* interface of Cd0.3125Hg0.6875Te with Hg0.6875Zn0.0625Cd0.25Te on CdTe(001): ML-HSE06+SOC (remark: this method failed a lab check) conduction band offset Ec(second layer) − Ec(first layer) 0.02 eV